# A fitted model's guesses for known or invented materials (not simulated directly)

When Cr6TaSi (Pm-3) is calculated with ML-DFT-r2SCAN, the max. atomic-sphere spin moment m_s is 1.39 μB.
We ran ML-DFT-r2SCAN on MnPd4Bi (C2/m) and found that its max. atomic-sphere spin moment m_s is 4.22 μB.
We ran ML-DFT-r2SCAN on NbZn3Cr2Ni3Sn3 (R-3m) and found that its max. atomic-sphere spin moment m_s is 3.21 μB.
When NiZrSe3 (P21/m) is calculated with ML-DFT-r2SCAN, the max. atomic-sphere spin moment m_s is 0.87 μB.
We ran ML-r2SCAN+U on Ca2Mn(TeO4)2 (P21/c) and found that its max. atomic-sphere spin moment m_s is 4.22 μB.
We ran ML-DFT-r2SCAN on CrAgRhGa (Imm2) and found that its max. atomic-sphere spin moment m_s is 3.33 μB.
We ran ML-DFT-r2SCAN on SnTa3Mn8 (P3m1) and found that its max. atomic-sphere spin moment m_s is 3.02 μB.
We ran ML-DFT-r2SCAN on TaFePdSn (I-4m2) and found that its max. atomic-sphere spin moment m_s is 2.24 μB.
When Mn12Al28CoPt21 (Pmmm) is calculated with ML-DFT-r2SCAN, the max. atomic-sphere spin moment m_s is 3.83 μB.
When NaCr(SO4)2 (C2/m) is calculated with ML-r2SCAN+U, the max. atomic-sphere spin moment m_s is 2.43 μB.
When Hf3MnAl3Ge2 (P-62m) is calculated with ML-DFT-r2SCAN, the max. atomic-sphere spin moment m_s is 1.54 μB.
We ran ML-r2SCAN+U on RhFeSc2O6 (R3) and found that its max. atomic-sphere spin moment m_s is 4.00 μB.
When VNiSi (Pnma) is calculated with ML-DFT-r2SCAN, the max. atomic-sphere spin moment m_s is 1.41 μB.
We ran ML-DFT-r2SCAN on SrCa2Fe6Si6 (I4/mmm) and found that its max. atomic-sphere spin moment m_s is 2.25 μB.
We ran ML-r2SCAN+U on BaCu2Ta2O8 (I-42d) and found that its max. atomic-sphere spin moment m_s is 0.73 μB.
We ran ML-DFT-r2SCAN on Y8CoGe3 (P63mc) and found that its max. atomic-sphere spin moment m_s is 1.05 μB.
We ran ML-r2SCAN+U on Sc2SrMnO6 (C2/m) and found that its max. atomic-sphere spin moment m_s is 2.57 μB.
We ran ML-r2SCAN+U on CoFeSi2O6 (C2/c) and found that its max. atomic-sphere spin moment m_s is 3.36 μB.
We ran ML-DFT-r2SCAN on Mn6C (Cmcm) and found that its max. atomic-sphere spin moment m_s is 3.55 μB.
We ran ML-DFT-r2SCAN on YbFeRhAs2 (I-4m2) and found that its max. atomic-sphere spin moment m_s is 2.66 μB.
We ran ML-DFT-r2SCAN on Na3OsO5 (Cmcm) and found that its max. atomic-sphere spin moment m_s is 0.39 μB.
When Hf4Ag5Mo2Pt5 (P63mc) is calculated with ML-DFT-r2SCAN, the max. atomic-sphere spin moment m_s is 0.65 μB.
We ran ML-DFT-r2SCAN on KYCrPt5 (R-3m) and found that its max. atomic-sphere spin moment m_s is 3.22 μB.
We ran ML-DFT-r2SCAN on TiP3Mn8 (P3m1) and found that its max. atomic-sphere spin moment m_s is 2.98 μB.